# Approximate values from a learned model for known or invented materials (not simulated directly)

[ML-r2SCAN meta-GGA] triclinic K3TiNb4Si3AgO20 in P-1: electron effective mass = 2.55 m_e
[ML-r2SCAN+U] monoclinic NiGe2SiO7 in P2_1: electron effective mass = 0.46 m_e
[ML-r2SCAN meta-GGA] triclinic CsK2BiPdF10 in P-1: electron effective mass = 8.7 m_e
[ML-HSE06 with spin-orbit coupling where it matters, over all directions] CuAu2CsSe4 in C2221, carriers: electrons: electron effective mass = 0.62 m_e
[ML-r2SCAN+rVV10] CsNaH2Br4 in I222: electron effective mass = 0.42 m_e
[ML-r2SCAN+rVV10] monoclinic Ba(IO3)2 in C2: electron effective mass = 1.81 m_e
[ML-r2SCAN+U+rVV10] monoclinic Tl2MoI4Cl2 in C2/m: electron effective mass = 1.39 m_e
[ML-r2SCAN meta-GGA] KNa9In2O8 in Imm2: electron effective mass = 0.41 m_e